Learned estimates of DFT results (not first-principles results)

When triclinic NiNb2Se2O10 [P-1, no. 2] is calculated with ML-r2SCAN+U shifted to the HSE06 gap, the Vd is 23.7.

When SrTeO4 [Cmcm] is calculated with ML-r2SCAN shifted to the HSE06 gap, the Vd is 36.5.

When tetragonal RbAuF4 [I4/mcm, no. 140] is calculated with ML-r2SCAN shifted to the HSE06 gap, the Vd is 50.4.

When triclinic Ba5Mn2(PO4)4(OH)2 [P-1, no. 2] is calculated with ML-r2SCAN+U shifted to the HSE06 gap, the Vd is 61.2.

When Ba3Ca3Re2CN9 [Cm] is calculated with ML-r2SCAN shifted to the HSE06 gap, the Vd is 10.5.

When Bi(PO3F)(IO3) [P21/c] is calculated with ML-r2SCAN+rVV10 shifted to the HSE06 gap, the Vd is 29.1.

We ran ML-r2SCAN+rVV10 shifted to the HSE06 gap on orthorhombic C3H10Br2N2Pd [Pbcm, no. 57] and found that its Vd is 18.8.

We ran ML-r2SCAN shifted to the HSE06 gap on SrIn2O4 [P6322] and found that its Vd is 20.8.